Surrogate-model predictions

Crystal, Method, Interface separation energy [J/m²]
Fm-3m Cu(100) on I4/mmm NbGa3(001), ML-estimated r²SCAN+rVV10, 2.94
Pm-3m Cu3Au(110) on C2/m TaSb2(20-1), ML-estimated r²SCAN+rVV10, 2.12